These calculated values have been blurred a little, so none is exact.

Evaluating the E_c − E_F at the interface for Pmmn Ag3Sn(100) on Pmc21 AlGaN2(010) [wurtzite (10-10)] (remark: this method failed a lab check: a barrier's change between two metals on one substrate) with approximate r²SCAN+rVV10 with HSE06 band edges gives about 2.29 eV.
Property: CBM of Sm2O2Te relative to Bi2O2Se; system: a film of Sm2O2Te(103) on Bi2O2Se(103) (remark: 4f levels left out); approximate r²SCAN+rVV10 with HSE06 band edges value: 1.78 eV.
Approximate r2SCAN predicts the E(dopant in In0.25Ga0.75As) − E(dopant in GaAs) for Sc in place of Ga or In at the interface of In0.25Ga0.75As on GaAs(001) (1.56×10¹⁴ per cm²) to be -0.3 eV.
According to approximate HSE06, the association energy (> 0 is attractive) for neutral defects for P_Si–Ti_Si in 4H-CSi (P63mc) equals 1.1 eV.
As for C_N–S_N in AlN (remark: at or just beyond a band edge in HSE06), the charge-state transition level (0/-1) referenced to the VBM with approximate HSE06 comes out at 5.4 eV.
With approximate r²SCAN with HSE06 band edges, the E_F − E_v at the interface for Fe3Ga on AlN(0001) (remark: this method failed its lab check) is 2.5 eV.
[approximate r2SCAN] The minimum computed energy of the pair at 4.9 Å relative to the pair at its shortest separation (total charge +2) for Se_P–Sn_In in InP is -0.47 eV.
Within the approximate r²SCAN+rVV10 with HSE06 band edges approximation, the CBM of PdSe2 relative to SrN6 for a film of PdSe2(001) on SrN6(001) takes the value -1.20 eV.
Note on La_Hf–Sr_Hf in polar orthorhombic HfO2 (Pca21) (remark: the host may rearrange around La_Hf–Sr_Hf(0)): association energy (> 0 is attractive) for neutral defects with approximate HSE06 is 0.29 eV.
Within the approximate PBE0 approximation, the association energy (> 0 is attractive) for S_O^-1 + Zr_Hf^0 -> (S_O–Zr_Hf)^-1 for S_O–Zr_Hf in m-HfO2 takes the value 0.38 eV.
In the approximate HSE06 description of interstitial H next to interstitial H in cubic Sc2O3 (Ia-3), the association energy (> 0 is attractive) for neutral defects is about 3.74 eV.
For F on O's site next to Sr on Hf's site in HfO2 (Pca21), approximate HSE06 gives the association energy (> 0 is attractive) for neutral defects as 5.00 eV.
For S on N's site next to S on N's site in wurtzite AlN (P63mc), approximate PBE0 gives the charge-state transition level (+2/+1) referenced to the VBM as about 5.2 eV.
The approximate HSE06 result for the substitutional impurity energy on the silicon site in the bulk region of Si0.75Ge0.25, referenced to the principal interface site of the Si-on-Si0.75Ge0.25(001) heterojunction with Ga incorporated on an interfacial Ge or Si lattice site (impurity sheet density 1.66×10¹⁴ cm⁻²) (remark: the alloy is an ordered stand-in) is about 0.00 eV.
For the unrelaxed work of separation W_sep for an IrO2(110) contact to ML MoSSe (S side down), the approximate r²SCAN+rVV10 value is about 0.51 J/m².
In the approximate r2SCAN description of a largely disordered AuZr/HfO2 stack, with 4.5 interfacial O atoms per nm² (remark: a learned potential made the glass), the unrelaxed work of separation is 4.10 J/m².
